Estimates for ideal, clean interfaces

CdSnAs$_2$(110) [I$\bar{4}$2d] on a BaGeF$_6$(10$\bar{1}$0) [R$\bar{3}$m] substrate by ML-r2SCAN+rVV10 => work of separation 0.27 J m⁻²
P21/m ZrSe3(001) on R-3c NdAlO3(10-14) by ML-r2SCAN+rVV10 => work of separation 0.54 J m⁻²
Al(111) [Fm$\bar{3}$m] on a Nb$_6$C$_5$(11$\bar{1}$) [C2/m] substrate by ML-r2SCAN+rVV10 => work of separation 3.11 J m⁻²
Pm-3m ScPt(111) on R-3 La4Ti3O12(0001) by ML-r2SCAN+rVV10 (remark: this method failed a lab check: work of separation) => work of separation 1.9 J m⁻²
Co(0001) on YVO$_4$(110) by ML-r2SCAN+rVV10 (remark: this method failed a lab check: a work of adhesion's change between two substrates) => work of separation 1.15 J m⁻²
KLaO$_2$(0001) [R$\bar{3}$m] on an AgCu$_2$PS$_4$(010) [Pmn2$_1$] substrate by ML-r2SCAN+rVV10 => work of separation 0.32 J m⁻²
TiRu(100) [Pm$\bar{3}$m] on a SiC(110) [F$\bar{4}$3m] substrate by ML-r2SCAN+rVV10 (remark: this method failed a lab check: work of separation) => work of separation 4.5 J m⁻²
TiO$_2$(101) [P4$_2$/mnm] on an Ag$_2$GeO$_3$(010) [P2$_1$2$_1$2$_1$] substrate by ML-r2SCAN+rVV10 => work of separation 1.63 J m⁻²
Pnma Sr3SiO(100) on C2221 Y3TaO7(100) by ML-r2SCAN+rVV10 => work of separation 2.04 J m⁻²
Fm-3m Al(111) on P4/mmm TiAl(101) by ML-r2SCAN+rVV10 => work of separation 3.21 J m⁻²
Ti$_2$AlC(0001) [P6$_3$/mmc] on a CoSn$_2$(110) [I4/mcm] substrate by ML-r2SCAN+rVV10 => work of separation 3.53 J m⁻²
Sn(100) [I4$_1$/amd] on an InTe(111) [Fm$\bar{3}$m] substrate by ML-r2SCAN+rVV10 => work of separation 0.78 J m⁻²
ZrNi$_3$(0001) [P6$_3$/mmc] on an YNiSb(100) [F$\bar{4}$3m] substrate by ML-r2SCAN+rVV10 (remark: this method failed a lab check: work of separation) => work of separation 2.64 J m⁻²
Pm-3n Nb3Au(100) on P21212 Pd7Se4(100) by ML-r2SCAN+rVV10 => work of separation 4.09 J m⁻²
TiSe(10$\bar{1}$0) [P6$_3$/mmc] on a LaZn(110) [Pm$\bar{3}$m] substrate by ML-r2SCAN+rVV10 => work of separation 1.48 J m⁻²
W$_2$B(001) [I4/mcm] on a ScRh$_3$(100) [Pm$\bar{3}$m] substrate by ML-r2SCAN+rVV10 => work of separation 6.56 J m⁻²
Na(110) on NiSi(011) by ML-r2SCAN+rVV10 (remark: this method has passed no lab check, and failed one on pairs that react) => work of separation 1.61 J m⁻²
MgPd(110) [Pm$\bar{3}$m] on a LiO(11$\bar{2}$0) [P6$_3$/mmc] substrate by ML-r2SCAN+rVV10 (remark: this method failed a lab check: work of separation) => work of separation 1.84 J m⁻²
MnPt(110) [P4/mmm] on a Na$_2$S(111) [Fm$\bar{3}$m] substrate by ML-r2SCAN+rVV10 (remark: this method failed a lab check: work of separation) => work of separation 0.72 J m⁻²
ZrRu(110) [Pm$\bar{3}$m] on a Ni$_3$N(0001) [P6$_3$22] substrate by ML-r2SCAN+rVV10 => work of separation 4.61 J m⁻²
I4/mmm TiH2(101) on Fm-3m Li2Te(111) by ML-r2SCAN+rVV10 (remark: this method failed a lab check: work of separation) => work of separation 0.45 J m⁻²
NbIr(100) [P4/mmm] on a Ba$_2$ZnN$_2$(101) [I4/mmm] substrate by ML-r2SCAN+rVV10 (remark: this method failed a lab check: work of separation) => work of separation 1.86 J m⁻²
SrS$_2$(112) [I4/mcm] on a CsBr(110) [Pm$\bar{3}$m] substrate by ML-r2SCAN+rVV10 => work of separation 0.76 J m⁻²
LuIr$_2$(111) [Fd$\bar{3}$m] on a La(111) [Fm$\bar{3}$m] substrate by ML-r2SCAN+rVV10 => work of separation 3.78 J m⁻²